Neural-network predictions for possibly hypothetical materials (not calculations)

According to ML-r2SCAN+rVV10, Ba4SnS5 (space group I4/m) has a conduction-band effective mass of 0.4 m_0.
According to ML-r²SCAN, SrNb2O3(VO4)2 (space group #15) has a conduction-band effective mass of 1.2 m_0.
According to ML-r²SCAN, Ba3Ir2H12 (space group #40) has a conduction-band effective mass of 1.1 m_0.
According to ML-r2SCAN+rVV10, Ba2GeSe2S2 (space group P21/m) has a conduction-band effective mass of 0.7 m_0.
At the ML-r2SCAN+rVV10 level, Na5PaS5 (space group P3m1) shows a conduction-band effective mass of 18 m_0.
At the ML-r2SCAN+rVV10 level, C10H20CdN10S10 (space group #2) shows a conduction-band effective mass of 6 m_0.
According to ML-HSE06 with spin-orbit coupling where it matters, over all directions, CaAl4O7 (space group P63/m) has a conduction-band effective mass of 0.5 m_0.
According to ML-r²SCAN, La3NpMn2Bi3O3 (space group Pca21) has a conduction-band effective mass of 1.4 m_0.